Rough figures, taken from calculations and perturbed at random.

Density functional theory with approximate r2SCAN+rVV10 with HSE06 band edges puts the conduction band lineup (film measured from the substrate) for MgO (100) grown on Ba2In2O5 (100) at about 1.75 eV.
Approximate r2SCAN+rVV10 with HSE06 band edges puts the conduction band lineup (film measured from the substrate) for HfSe2 (0001) grown on MgH2 (110) at -2.8 eV.
Approximate r2SCAN+rVV10 with HSE06 band edges | Fm-3m CeO2(111) on C2/m Gd3BiO3(20-1) (remark: 4f levels left out) | conduction band lineup (film measured from the substrate) | about -0.83 eV
Based on approximate r2SCAN+rVV10 with HSE06 band edges, the conduction band lineup (film measured from the substrate) for NdRhO3 (100) grown on HfO2 (010) (Pbca) (remark: 4f levels left out) is estimated at -1.55 eV.
